# Output of a DFT surrogate for known or invented materials

ML-r²SCAN+rVV10 gives Ba2In2SnSe5S6 (P-1) a formation energy of -1.00 eV/atom.
ML-r2SCAN gives Sc8Ti4Pt (Im-3m) a formation energy of -0.10 eV/atom.